Estimates, from a fitted model

For each compound: ML-estimated volume per atom V₀ [Å³]; ML-estimated T_m [kelvin]; ML-estimated linear thermal expansion coefficient [10⁻⁶/K]; ML-estimated thermal conductivity [W/(cm K)]
CrN4H6O6 is 10.2, 450, 27.3, 0.0171
K2Si4Zn4Pd2O15 is 14.0, 1400, 8.1, 0.0258
TeBrO5 is 15.8, 690, 25.1, 0.0256
PCl5 is 28, 250, 33.6, 0.0123
Cs3Co2Cl9 is 29, 680, 35.1, 0.0076
CeIn2Pt is 23, 1500, 14.8, 0.127
AgLa(SeO4)2 is 14.3, 1000, 13.0, 0.0140
Li6Ge2S7 is 19.5, 1100, 14.9, 0.0340